Formula & Space group & Case & Method & Remark & Result \\
\hline
V3Ir on Si(110), with segregated B & - & - & ML-r2SCAN with HSE06 band edges & this method failed a lab check & electron barrier 0.59 eV \\
trigonal ordered AlTe$_{0.5}$S$_{0.5}$ & No. 164 & at 300 K & ML-r2SCAN+rVV10 & - & isotopically pure lattice thermal conductivity 14.8 W/(m K) \\
PbSn3S4 & Pm & - & ML-r2SCAN+rVV10 & - & hole mass 0.41 m_e \\
melt-quenched amorphous Ge-Se-S-As (30 at.% Se, 17 at.% S and 13 at.% As, balance Ge) & - & - & ML-r2SCAN with HSE06's shift & a learned potential made the glass; this method failed a lab check & predicted Tauc gap 1.05 eV \\